## U(HPO3)2 (uranium(IV) phosphite) in No. 164, (0001) surface plane
an ML model of the study of adsorption in HSE06+D4 (starting from r²SCAN+rVV10's structures) results
ΔE_ads of O (HSE06-D4): 2.29 eV

## Hf3Pb intermetallic in No. 86, (111) surface plane
an ML model of the study of adsorption in HSE06 (starting from r²SCAN's structures) results
DFT-HSE06 adsorption energy of atomic hydrogen: -1.27 eV

## gadolinium nickel aluminum oxide (Gd3NiAlO7) in No. 173, (11-20) surface plane
an ML model of the study of adsorption in HSE06+D4 (starting from r²SCAN's structures) results
ΔE_ads of S (HSE06-D4): -0.13 eV

## NiPt3 intermetallic in No. 139, (112) surface plane
ML-RPBE results
DFT-RPBE CO adsorption energy: -1.55 eV